Learned estimates of DFT results for real and hypothetical materials (not first-principles results).

AuBr (aurous bromide) (space group I4_1/amd) | ML-DFT-r2SCAN | electronic permittivity by r2SCAN: 5.51
Y2AgAu6 (space group C2/m) | ML-DFT-r2SCAN | shear modulus: 28.8 GPa
Sc2GaAlTe6 (space group Cm) | ML-DFT-r2SCAN | shear modulus: 15.6 GPa
interface between amorphous Al0.6Zr0.4O1.7 and InGaAs2 | ML-r2SCAN with hybrid band edges (remark: a learned potential made the glass; this method failed a lab check) | electron barrier: 2.87 eV
NaBi3Sb2Te8 (space group C2), (110) face | ML-DFT-r2SCAN | adsorption energy of OOH by r2SCAN: 3.81 eV
a-Zr0.13Se0.7S0.17 | ML-r2SCAN with HSE06's shift (remark: a learned potential made the glass; this method failed a lab check) | predicted Tauc gap: 1.47 eV
Zn2GaAl3O8 (space group R-3m), (01-12) face, from the bulk band edges | ML-DFT-HSE06 | ionization energy: 7.81 eV
Fe3Bi4Ru (space group P1) | ML-r2SCAN+rVV10 | shear modulus: 19.2 GPa
Li2MgSe2 (space group P31) | ML-DFT-r2SCAN | shear modulus: 19.4 GPa
a-Si0.12As0.16Te0.72 | ML-r2SCAN+D3 (remark: a learned potential made the glass) | predicted gap without tail states: 1.05 eV
BiRhSe (space group P213), Cl on Se's site | ML-DD-RSH-CAM (remark: further charges may be stable) | transition level above valence band (+1/0): 0.59 eV
interface between amorphous Dy0.8Si0.2O1.6 and InAs | ML-r2SCAN with hybrid band edges (remark: a learned potential made the glass; this method failed a lab check; 4f levels left out) | electron barrier: 3.51 eV
LaTiTaN4 (space group Pbca) | ML-DFT-r2SCAN | mean electron effective mass: 0.57 m_e
VBiO4 (space group P21/c) | ML-DFT-HSE06 | electronic permittivity: 4.90
amorphous As48Sb8Se41S3 | ML-DFT-HSE06 (remark: a learned potential made the glass) | predicted gap without tail states: 1.97 eV
Mg3Fe12Ir8B6 (space group Fm-3m), (110) surface | ML-DFT-r2SCAN | surface energy: 2.24 J/m2
GaGe3N5 (space group C2/m), v_{Ge} | ML-r2SCAN+rVV10 with HSE06 band edges (remark: further charges may be stable) | transition level above valence band (0/-1): 1.84 eV
Sc3MgC (space group Pm-3m) | ML-DFT-r2SCAN | bulk modulus: 85 GPa
BeSn2HgAs2P2 (space group Pbca) | ML-DFT-r2SCAN | bulk modulus: 65 GPa
Ba4Nb2O9 (space group P-3c1) | ML-DFT-r2SCAN | hole mass: 6.8 m_e
Pm-3m Ba3SnO(100) on C2/m Y2Si2O7(110) | ML-r2SCAN+rVV10 with HSE06 band edges (remark: this method failed a lab check) | electron barrier: 1.46 eV
YMgAl4InAg17 (space group P4/mmm), (100) face | ML-DFT-r2SCAN | surface energy: 1.00 J/m2
V5Al8 (space group R3m), Al and V on each other's sites, charge: 0 | ML-DFT-r2SCAN | energy to exchange two nearby atoms: 0.44 eV
La6Be2PTe3 (space group C2/m) | ML-r2SCAN+rVV10 | shear modulus: 30.7 GPa
MnCrO4 (manganese(II) chromate) (space group P2/c), (110) face, from the bulk band edges | ML-DFT-HSE06 | ionization energy: 8.00 eV
Ba8Na16Sr7CaAs16 (space group Cc) | ML-r2SCAN+rVV10 | hole mass: 0.96 m_e
Cs2ThBr6 (space group P2_1/c) | ML-r2SCAN+rVV10 | hole mass: 6.2 m_e
LiCrSi2O6 (space group P2_1/c), (100) face | ML-r2SCAN+U | surface energy: 1.26 J/m2
Ba6MnTe2I3 (space group C2/m) | ML-r2SCAN+rVV10 | formation energy: -1.50 eV/atom
Ca3Si2 (space group P4/mbm), (111) face | ML-DFT-r2SCAN | work function: 3.01 eV
Ga12Hf35Sb25 (space group C2/m), v_{Ga}⁰, Ga-rich regime | ML-DFT-r2SCAN | formation energy: 1.34 eV
La2Rh2Ge3 (space group Cmcm), (021) face | an ML model of the study of adsorption in HSE06 (starting from r2SCAN's structures) | adsorption energy of H by HSE06: -0.61 eV